# Learned estimates of DFT results for real and hypothetical materials (not simulated directly)

ML-r2SCAN with HSE06's shift run on amorphous Si-doped Y₂O₃ (12 cation % Si) (remark: a learned potential made the glass; this method failed a lab check) finished: estimated Tauc optical gap = 5.41 eV
ML-r2SCAN with HSE06's shift run on amorphous Ti-Hf-La-O (cation ratio Ti:Hf:La = 56:27:17) (remark: a learned potential made the glass; this method failed a lab check) finished: estimated Tauc optical gap = 4.26 eV
ML-r2SCAN with HSE06's shift run on amorphous Sn32Ga19Te49 (remark: a learned potential made the glass; this method failed a lab check) finished: estimated Tauc optical gap = 0.53 eV
ML-r2SCAN with HSE06's shift run on amorphous Si65Al35 oxynitride with 38% N (remark: a learned potential made the glass; this method failed a lab check) finished: estimated Tauc optical gap = 5.37 eV
ML-r2SCAN with HSE06's shift run on amorphous Al-Na-O (cation ratio Al:Na = 75:25) (remark: a learned potential made the glass; this method failed a lab check) finished: estimated Tauc optical gap = 5.18 eV
ML-r2SCAN with HSE06's shift run on amorphous Hf₂₇Zr₈.₂Al₃.₉O₃₀.₅N₃₀.₅ (remark: a learned potential made the glass; this method failed a lab check) finished: estimated Tauc optical gap = 3.19 eV
ML-r2SCAN with HSE06's shift run on amorphous Ta-Ge-Te-O (cation ratio Ta:Ge:Te = 75:17:8) (remark: a learned potential made the glass; this method failed a lab check) finished: estimated Tauc optical gap = 4.62 eV
ML-r2SCAN with HSE06's shift run on amorphous W-Bi-Ti-O (cation ratio W:Bi:Ti = 44:42:14) (remark: a learned potential made the glass; this method failed a lab check) finished: estimated Tauc optical gap = 3.80 eV
ML-r2SCAN with HSE06's shift run on amorphous Bi₃₆.₆₇Lu₄.₆₄Zr₀.₈₄O₄₆.₂₈N₁₁.₅₇ (remark: a learned potential made the glass; this method failed a lab check) finished: estimated Tauc optical gap = 2.54 eV
ML-r2SCAN with HSE06's shift run on amorphous Si57La27Al16 oxynitride with 19% N (remark: a learned potential made the glass; this method failed a lab check) finished: estimated Tauc optical gap = 5.22 eV
ML-r2SCAN with HSE06's shift run on amorphous Hf₁₅.₈Zr₁₃.₄Al₁₁.₃O₂₈N₃₁.₅ (remark: a learned potential made the glass; this method failed a lab check) finished: estimated Tauc optical gap = 3.25 eV
ML-r2SCAN with HSE06's shift run on amorphous W₁₉.₁Te₇.₇La₄O₅₀.₅N₁₈.₇ (remark: a learned potential made the glass; this method failed a lab check) finished: estimated Tauc optical gap = 3.26 eV